Values estimated by a neural network for real and hypothetical materials (not simulated directly):

BaLaPt2 [P4/mmm] / ML-r²SCAN / bulk modulus: 65 GPa
Fe2In4O9 [P321] / ML-r²SCAN / bulk modulus: 179 GPa